Surrogate-model predictions

[ML-estimated r²SCAN+rVV10] P6₃/mmc Ti(10-10)/R-3m Ca₂PI(0001) (remark: this method failed a lab check: work of separation): work of separation W_sep = 0.7 J/m2
[ML-estimated r²SCAN+rVV10] Pm-3m FeRh(100)/Fm-3m Co(100): work of separation W_sep = 5.27 J/m2
[ML-estimated r²SCAN+rVV10] Fm-3m PtSn₂(110)/I4/mcm Pt₃Ge(112): work of separation W_sep = 2.43 J/m2
[ML-estimated r²SCAN+rVV10] Co-ended CoSi(111) (FeSi type)/Be(0001) interface (remark: this method has passed no lab check, and failed one on pairs that react): work of separation W_sep = 2.92 J/m2
[ML-estimated r²SCAN+rVV10] P6₃mc Ru₇B₃(11-20)/P-31m CdAs₂O₆(10-11) (remark: this method failed a lab check: work of separation): work of separation W_sep = 2.09 J/m2
[ML-estimated r²SCAN+rVV10] Pm-3m SrMg(110)/Fm-3m PaAs(100): work of separation W_sep = 1.24 J/m2
[ML-estimated r²SCAN+rVV10] Pmmn Ag₃Sn(001)/P6₃/mmc VP(10-10): work of separation W_sep = 1.51 J/m2
[ML-estimated r²SCAN+rVV10] Pm-3m TiTc(111)/Fm-3m DyH₂(111): work of separation W_sep = 2.73 J/m2
[ML-estimated r²SCAN+rVV10] Pm-3m Ni₃Si(110)/Pm-3m BaSnO₃(110) (remark: this method failed a lab check: work of separation): work of separation W_sep = 2.31 J/m2
[ML-estimated r²SCAN+rVV10] Fm-3m Ag(111)/P-6m2 ZrTe(10-11): work of separation W_sep = 1.81 J/m2
[ML-estimated r²SCAN+rVV10] Pm-3m Sc₃InN(100)/Ccce AuSn₄(010): work of separation W_sep = 2.01 J/m2
[ML-estimated r²SCAN+rVV10] I4/mcm Ir₃Si(110)/P6₃/mcm Ti₅Si₃(10-11): work of separation W_sep = 6.14 J/m2
[ML-estimated r²SCAN+rVV10] Im-3m Ta(110)/Pnma BiF₃(101) (remark: this method failed a lab check: work of separation): work of separation W_sep = 2.41 J/m2
[ML-estimated r²SCAN+rVV10] Pnnm InS(100)/Fdd2 Ba₃P₄(010): work of separation W_sep = 0.83 J/m2
[ML-estimated r²SCAN+rVV10] P4₂/mnm GeO₂(101)/P3₁21 Se(10-10): work of separation W_sep = 0.38 J/m2
[ML-estimated r²SCAN+rVV10] Pnma Ir3Si4(100) on P-6m2 NbN(10-11): work of separation W_sep = 3.71 J/m2
[ML-estimated r²SCAN+rVV10] P-3m1 PtSe₂(0001)/Fm-3m Th(111): work of separation W_sep = 2.27 J/m2
[ML-estimated r²SCAN+rVV10] P6₃/mmc Co(10-10)/Fm-3m Rh(111): work of separation W_sep = 4.27 J/m2
[ML-estimated r²SCAN+rVV10] ReO₃(110) (rhenium trioxide type)/Be(0001) interface (remark: this method has passed no lab check, and failed one on pairs that react): work of separation W_sep = 2.01 J/m2
[ML-estimated r²SCAN+rVV10] R-3m Bi₂Te₃(0001)/Fm-3m CdF₂(111): work of separation W_sep = 0.28 J/m2
[ML-estimated r²SCAN+rVV10] I4/m Nb5Se4(110) on Cmcm ZrSi(001): work of separation W_sep = 1.62 J/m2
[ML-estimated r²SCAN+rVV10] Cmcm AgCuS(010)/F-43m GaAs(100): work of separation W_sep = 1.29 J/m2
[ML-estimated r²SCAN+rVV10] Fd-3m HfW₂(110)/P4₂/mnm IrO₂(110): work of separation W_sep = 5 J/m2
[ML-estimated r²SCAN+rVV10] Fm-3m Ag(110)/Pnma SrGd₂O₄(001) (remark: this method failed a lab check: work of separation): work of separation W_sep = 0.91 J/m2
[ML-estimated r²SCAN+rVV10] R-3m Ti8C5(0001) on Im-3m Na(111): work of separation W_sep = 1.37 J/m2
[ML-estimated r²SCAN+rVV10] Pm-3n Mo₃Ga(100)/Pbcn W₂C(111): work of separation W_sep = 5.14 J/m2
[ML-estimated r²SCAN+rVV10] P4/nmm BaZrN₂(001)/Pmmm KAuO₂(010): work of separation W_sep = 0.41 J/m2
[ML-estimated r²SCAN+rVV10] I-42m Cu₂CdSnTe₄(001)/P6₃mc BeO(10-10): work of separation W_sep = 0.45 J/m2
[ML-estimated r²SCAN+rVV10] C2/m CuAl(11-2)/P-62m SrAs(10-10) (remark: this method failed a lab check: work of separation): work of separation W_sep = 1.79 J/m2
[ML-estimated r²SCAN+rVV10] Fm-3m ErSb(100)/I4/mcm Nb₅Si₃(100): work of separation W_sep = 2.2 J/m2
[ML-estimated r²SCAN+rVV10] P6₃mc GaN(11-20)/Pnma LaInO₃(110): work of separation W_sep = 1.78 J/m2
[ML-estimated r²SCAN+rVV10] Cmcm La3TaO7(110) on R-3m RbLuO2(10-14): work of separation W_sep = 1.03 J/m2